Surrogate-model predictions

compound  symmetry  system  theory  remark  result
monoclinic HfO2  P21/c  I on O's site next to interstitial O  ML-predicted HSE06 hybrid DFT  -  binding energy (isolated defects minus complex) for I_O′ + O_i′′ → (I_O-O_i)′′′ 0.62 eV
zircon-type ZrSiO4  -  Ca-Mo pair (Ca_Si–Mo_Si)  ML-estimated HSE06 hybrid DFT  -  binding energy (isolated defects minus complex) for Ca_Si^× + Mo_Si^•• → (Ca_Si-Mo_Si)^•• 0.45 eV
2H-WS2  -  O-Si pair (O_S–Si_S)  ML-HSE06 hybrid DFT  -  binding energy (isolated defects minus complex) for O_S^× + Si_S′ → (O_S-Si_S)′ 0.1 eV
wurtzite BeO  P63mc  N on O's site next to Y on Be's site  ML-estimated HSE06 hybrid DFT  -  binding energy (isolated defects minus complex) for N_O^• + Y_Be^• → (N_O-Y_Be)^•• 0.21 eV
ZB GaAs  -  Ba-F pair (Ba_Ga–F_As)  ML-estimated HSE06 hybrid DFT  -  binding energy (isolated defects minus complex) for Ba_Ga′ + F_As^•• → (Ba_Ga-F_As)^• 2.15 eV
β-Si3N4  -  Si-Be pair (Si_N–Be_i)  ML-predicted HSE06 hybrid DFT  -  binding energy (isolated defects minus complex) for Si_N′ + Be_i^× → (Si_N-Be_i)′ 0.99 eV
hexagonal La2O3  P-3m1, no. 164  W-Cl pair (W_La–Cl_i)  estimated HSE06 hybrid DFT  -  binding energy (isolated defects minus complex) for Fermi energy at mid-gap 1.31 eV
InGaZnO4  P2/m  Mg on Zn's site next to Ta on Zn's site, an ordered alloy  surrogate HSE06 hybrid DFT  shallow levels aren't counted  ε(1+/2+) − Ev 2.73 eV
diamond-cubic Ge  Fd-3m, no. 227  C-C pair (C_Ge–C_i)  ML-predicted HSE06 hybrid DFT  -  binding energy (isolated defects minus complex) for neutral defects 1.49 eV
rhombohedral TaLiO3  -  Fe interstitial migration, charge state 0  estimated r2SCAN meta-GGA  -  migration barrier 0.85 eV
4H-SiC  -  Hf-N pair (Hf_C–N_i)  surrogate HSE06 hybrid DFT  -  binding energy (isolated defects minus complex) for Fermi energy at the conduction band edge 0.71 eV
HfZrO4  Pc  N on O's site next to interstitial Cr, an ordered alloy  surrogate HSE06 hybrid DFT  -  binding energy (isolated defects minus complex) for N_O′ + Cr_i′ → (N_O-Cr_i)′′ 0.09 eV
zinc blende SiGe  -  As-Bi pair (As_Si–Bi_Ge), ordered mixed crystal  ML-predicted HSE06 hybrid DFT  shallow levels aren't counted  ε(1+/2+) − Ev 0.69 eV
AlN  P63mc  Cr migration by the interstitial mechanism, wurtzite, charge +2  ML-estimated HSE06 hybrid DFT  -  migration barrier 2.39 eV
2H-WSe2  P6_3/mmc, no. 194  Ca-K pair (Ca_W–K_i)  ML-predicted HSE06 hybrid DFT  -  binding energy (isolated defects minus complex) for Fermi energy at the valence band edge 0.45 eV
wurtzite GaN  P63mc  O on N's site next to interstitial Ga  ML-predicted HSE06 hybrid DFT  -  binding energy (isolated defects minus complex) for O_N^• + Ga_i^• + e⁻ → (O_N-Ga_i)^• 0.4 eV
wurtzite ZnO  -  Pd interstitial migration, charge state +2  surrogate r2SCAN meta-GGA  -  migration barrier 0.91 eV
α-quartz GeO2  -  B interstitial migration, charge state 0  estimated r2SCAN meta-GGA  -  migration barrier 1.56 eV
cubic diamond (C)  -  S-Fe pair (S_C–Fe_i)  estimated HSE06 hybrid DFT  -  binding energy (isolated defects minus complex) for S_C^× + Fe_i′ → (S_C-Fe_i)′ 2.85 eV
Si-I  -  complex formed by a substitutional Ge atom and interstitial vanadium  estimated HSE06 hybrid DFT  -  binding energy (isolated defects minus complex) for neutral defects 0.03 eV
2H-MoS2  P63/mmc  Al on Mo's site next to F on S's site  surrogate HSE06 hybrid DFT  shallow levels aren't counted  ε(2-/1-) − Ev 0.68 eV
quartz (SiO2)  P3_221, no. 154  vacancy-C pair (Va_O–C_i)  estimated HSE06 hybrid DFT  -  binding energy (isolated defects minus complex) for Va_O^× + C_i′′ → (Va_O-C_i)′′ 1.44 eV
rutile SnO2  -  Ga-Mg pair (Ga_Sn–Mg_Sn)  surrogate HSE06 hybrid DFT  -  binding energy (isolated defects minus complex) for Fermi energy at mid-gap 0.01 eV
zinc blende InP  -  As-W pair (As_In–W_In)  estimated HSE06 hybrid DFT  shallow levels aren't counted  ε(0/1+) − Ev 1.28 eV